Fm-3m Co2MnAl(110)/F-43m CdS(100) Schottky contact | ML-r2SCAN+rVV10 with HSE06 band edges (remark: this method failed a lab check) | electron injection barrier: 0.61 eV
Cs2MnVS4(103) surface (Fddd), from the bulk band edges | ML-r2SCAN+rVV10 | IP: 4.00 eV
titanium(IV) nitride(100) surface (I-43d), from the bulk band edges | ML-HSE06 | IP: 4.38 eV
CsYCu2OI4 (P2/m) | ML-r2SCAN | mh*: 2.61 m_0
CuCr4VS8(001) surface (Pmma) | ML-r2SCAN | IP: 5.48 eV
amorphous phosphorus silicon tantalum oxide (Si/(P+Si+Ta) = 0.13, Ta/(P+Si+Ta) = 0.08) | ML-r2SCAN+rVV10 (remark: a learned potential made the glass) | Young modulus: 59 GPa
amorphous HfSiPOx (Hf:Si:P = 52:44:4) | ML-r2SCAN+rVV10 (remark: a learned potential made the glass) | ΔE_form: -3.29 eV atom⁻¹
Mg2Au on AlGaN2(000-1) | ML-r2SCAN | energy per unit interface area: 1.17 J m-2
Li4MgI6 (R32) | ML-r2SCAN | enthalpy of formation: -1.32 eV atom⁻¹
amorphous BMgZrOx (B:Mg:Zr = 56:29:15) | ML-r2SCAN with HSE06's shift (remark: a learned potential made the glass; this method failed a lab check) | estimated Tauc gap energy ET: 5.84 eV
SrLaGe2O6(100) surface (P4mm) | ML-r2SCAN | electron work function: 3.76 eV
crystalline Zr3Mo/Al2O3 interface, interfacial oxygen 2 nm⁻² | ML-r2SCAN (remark: a learned potential made the glass) | ideal work of separation with unrelaxed surfaces: 3.29 J m-2
Si3TiRh4 (P4/mmm) | ML-r2SCAN | enthalpy of formation: -0.83 eV atom⁻¹
Ti2TaC3 (P4/nmm) | ML-r2SCAN | estimated energy gap: 0.00 eV
SmBi2O4Cl (P4/mmm) | ML-HSE06 (remark: 4f levels left out) | estimated energy gap: 2.35 eV
amorphous SiYSrOx (Si:Y:Sr = 60:32:8) | ML-r2SCAN+rVV10 (remark: a learned potential made the glass) | ΔE_form: -3.31 eV atom⁻¹
ZnSi2O5 (P21/c) | ML-r2SCAN | direction-averaged coefficient of linear thermal expansion (CLTE) at 300 K: 5.0 ppm/°C
Ba2SrCaSb2O (Immm), 300 K | ML-r2SCAN+rVV10 | κL (isotopically pure): 2.29 W m⁻¹ K⁻¹
C12H6N2O4Pb (Pmn21) | ML-r2SCAN | bulk modulus K: 21.4 GPa
Ca2LaMgN (P4/mmm) | ML-r2SCAN | intrinsic resistivity at 300 K: 43.4 micro-ohm cm
Fe(110)/monolayer h-BN junction | ML-r2SCAN+rVV10 with HSE06 band edges (remark: this method failed a lab check) | electron injection barrier: 2.20 eV
BaRa2Si12O27 (P-6c2), Ra self-interstitial (Ra(i)), at the chemical potential limit most favorable to the defect | ML-r2SCAN with HSE06 band edges (remark: further charges may be stable) | defect formation enthalpy with the Fermi energy at midgap: 1.73 eV
potassium hexachlorotitanate(11-1) surface (C2/m), from the bulk band edges | ML-r2SCAN+rVV10 | IP: 7.20 eV
Al2WO6 (Aea2), interchange of one Al atom and one W atom, charge: 0 | ML-r2SCAN | energy required to interchange two atoms on nearby lattice sites: 1.56 eV